# Surrogate-model predictions for possibly hypothetical materials (not simulated directly)

ML-DFT-r2SCAN predicts that amorphous Si₀.₈Ti₀.₂O₂ (remark: a learned potential made the glass) has a predicted Eg including tail states of 3.79 eV.
ML-r2SCAN+D3 predicts that amorphous Sb₁₂Se₃₄Te₅₄ (remark: a learned potential made the glass) has a predicted electronic gap not counting tail states of 0.92 eV.
ML-DFT-HSE06 gives amorphous Mg₀.₅₃Si₀.₃₈La₀.₀₉O₁.₄₂₅ (remark: a learned potential made the glass) a predicted Eg including tail states of 5.40 eV.
ML-r2SCAN+D3 predicts that amorphous As₉Ga₈₁Te₁₀ (remark: a learned potential made the glass) has a predicted electronic gap not counting tail states of 1.55 eV.
ML-DFT-HSE06 predicts that amorphous Mg67Se33 oxynitride with 24% N (remark: a learned potential made the glass) has a predicted Eg including tail states of 3.69 eV.
ML-DFT-r2SCAN predicts that amorphous SiAlScOxNy (Si:Al:Sc = 60:24:16, O:N = 79:21) (remark: a learned potential made the glass) has a predicted Eg including tail states of 3.36 eV.
ML-DFT-r2SCAN gives amorphous Si₀.₉₆Al₀.₀₄O₁.₉₈ (remark: a learned potential made the glass) a predicted Eg including tail states of 5.23 eV.
ML-r2SCAN+D3 gives amorphous Ge39Y10Se38S13 (remark: a learned potential made the glass) a predicted electronic gap not counting tail states of 1.71 eV.
ML-r2SCAN+D3 gives amorphous Ge13As14Se73 (remark: a learned potential made the glass) a predicted electronic gap not counting tail states of 1.75 eV.
ML-DFT-r2SCAN gives amorphous Sr50Si32Nb18 oxide (remark: a learned potential made the glass) a predicted Eg including tail states of 3.76 eV.
ML-r2SCAN+D3 gives amorphous Ga₃₀S₂₀Se₂₁Si₂₄Y₅ (remark: a learned potential made the glass) a predicted electronic gap not counting tail states of 1.89 eV.
ML-DFT-HSE06 gives amorphous Ga₁₄Ge₂₇S₁₂Se₄₇ (remark: a learned potential made the glass) a predicted electronic gap not counting tail states of 2.27 eV.
ML-DFT-r2SCAN predicts that amorphous MgSiSrOxNy (Mg:Si:Sr = 52:34:14, O:N = 94:6) (remark: a learned potential made the glass) has a predicted Eg including tail states of 3.58 eV.
ML-DFT-HSE06 predicts that amorphous SiYOxNy (Si:Y = 50:50, O:N = 61:39) (remark: a learned potential made the glass) has a predicted Eg including tail states of 4.23 eV.
ML-DFT-r2SCAN gives amorphous La₀.₄₆Al₀.₄₂Si₀.₁₂O₁.₅₆ (remark: a learned potential made the glass) a predicted Eg including tail states of 4.21 eV.
ML-DFT-HSE06 gives amorphous Si42Ti38In20 oxynitride with 33% N (remark: a learned potential made the glass) a predicted Eg including tail states of 3.05 eV.